Likewise, tetragonal DySi2Pd2 (I4/mmm) possesses an ML-estimated a-axis lattice constant of 3.964 ångströms.